Estimates for ideal, clean interfaces

Task: estimate the ML-predicted r2SCAN+rVV10 result for YbSi<sub>2</sub>(10-11) grown on YbIn(100).
Answer: ideal work of separation (W<sub>sep</sub>) 1.7 J/m^2

Task: estimate the ML-predicted r2SCAN+rVV10 result for Pa-3 FeS2(100) on Pnma Sb2S3(100).
Answer: ideal work of separation (W<sub>sep</sub>) 0.5 J/m^2

Task: estimate the ML-predicted r2SCAN+rVV10 result for Ir(110) grown on BiCuS<sub>2</sub>(001) (remark: this method failed a lab check: work of separation).
Answer: ideal work of separation (W<sub>sep</sub>) 2.5 J/m^2

Task: estimate the ML-predicted r2SCAN+rVV10 result for Na(100) grown on CuAl<sub>2</sub>(211).
Answer: ideal work of separation (W<sub>sep</sub>) 1.1 J/m^2